Estimated by a model fitted to DFT

crystal  space group  system  method  remark  result
cubic Sc2O3  Ia-3  nearest-neighbour configuration of a single N atom replacing O and C occupying one Sc site  ML-predicted HSE06  -  binding energy of the complex formed via C_Sc(-1) + N_O(-1) → C_Sc–N_O(-2) 1.31 eV
alpha-quartz GeO2  P3121  C on O's site next to interstitial Mn  ML-estimated HSE06  shallow levels aren't counted  thermodynamic +3/+2 level above the valence band 1.07 eV
AlAs  F-43m  vacancy-mediated nitrogen diffusion, zinc-blende, on As's site, paired with a vacancy of As, charge -2  estimated r2SCAN  -  diffusion barrier 2.63 eV
diamond cubic Si  Fd-3m  complex of an Ag_Si substitution and interstitial O  ML-HSE06  -  binding energy (positive if they attract) (Ag_Si(-1) + O_i(0) → Ag_Si–O_i(-1)) 0.5 eV
α-Al2O3  -  Sr_Al substitution paired with tungsten on the aluminum site  ML-HSE06  shallow levels aren't counted  thermodynamic charge transition level (+1/0) from the valence band 3.9 eV
hexagonal La2O3  P-3m1  one Cu atom in an interstitial position next to La at an interstitial site  ML-estimated HSE06  -  binding energy, neutral complex from neutral partners 1.43 eV
zinc-blende InP  -  nearest-neighbor pair of a Cu interstitial and As replacing an In atom  ML-estimated HSE06  -  energy gain upon As_In(0) + Cu_i(+1) → As_In–Cu_i(+1) 0.53 eV
cubic In2O3  -  complex of substitutional O on the In sublattice and Ti substituting for In  surrogate HSE06  -  complex binding energy, O_In(-1) + Ti_In(+1) → O_In–Ti_In(0) 0.93 eV
monoclinic HfO2  P21/c  N on O's site next to N on O's site  ML-HSE06  -  binding energy of the pair in charge state +3 3.45 eV
rutile SnO2  -  C_O-Si_Sn pair  ML-estimated HSE06  -  binding energy of the complex formed via C_O(+4) + Si_Sn(0) → C_O–Si_Sn(+4) 1.99 eV
wurtzite ZnO  -  one Mo atom in place of a host Zn atom in the first coordination shell of a single Cr interstitial  ML-predicted HSE06  shallow levels aren't counted  transition level for +5/+4 relative to the VBM 0.3 eV
beta-Si3N4  P63/m  Hf occupying one Si site paired with Zr occupying one Si site at nearest-neighbour distance  surrogate HSE06  -  defect-pair binding energy for Hf_Si(0) + Zr_Si(-1) → Hf_Si–Zr_Si(-1) 0.43 eV
InGaZnO4  P2/m  Ge on Zn's site next to Mg on Ga's site, an ordered alloy  ML-HSE06  -  complex binding energy with E_F at mid-gap 0.75 eV
α-quartz SiO2  -  Be at a site normally held by Si next to Zr occupying one Si site  estimated HSE06  shallow levels aren't counted  distance of the -1/-2 level below the conduction band 4.45 eV
β-Ga2O3  -  Lu_Ga-Cr_i pair  surrogate HSE06  shallow levels aren't counted  transition level above valence band (+2/+1) 2.74 eV
LaAlO3  -  +1 state of Co atom at an interstitial site, rhombohedral  ML-r2SCAN  -  migration enthalpy 2.23 eV
Y3Al5O12  Ia-3d  Cl(O) diffusing via V(O) [+3], garnet  ML-estimated HSE06  -  migration barrier 1.91 eV
zinc-blende GaAs  -  nearest-neighbour pair of Ga substituting for As and the W_Ga substitutional defect  estimated HSE06  -  Fermi-level-dependent binding energy at the conduction band's bottom 1.18 eV
TiO2  -  interstitial As atom carrying total charge -1, anatase  estimated r2SCAN  -  migration barrier 1.2 eV
zinc-blende CdTe  F-43m  Ga substituting for Te and one Y atom in place of a host Cd atom side by side  ML-HSE06  -  association energy for Ga_Te(0) + Y_Cd(+1) → Ga_Te–Y_Cd(+1) 0.32 eV
bulk 2H-MoS2  -  Be-on-Mo substitution and W at a site normally held by Mo side by side  ML-predicted HSE06  shallow levels aren't counted  -2/-3 level relative to the VBM 1.09 eV
2H-WS2  -  Ge at a site normally held by W adjacent to a single Se atom replacing S  surrogate HSE06  -  binding energy (positive if they attract) (Fermi level at the conduction band's bottom) -0.06 eV
CuAu-I ordered InGaAs2  -  Se on As's site next to Sn on In's site, an ordered alloy  estimated HSE06  -  fixed-charge binding energy for Se_As(+1) + Sn_In(+1) + 2 e⁻ → Se_As–Sn_In(0) -0.32 eV
monoclinic ZrO2  P21/c  Fe_Zr-V_O pair  estimated HSE06  -  binding energy associated with Fe_Zr(-2) + v_O(+1) → Fe_Zr–v_O(-1) 1.07 eV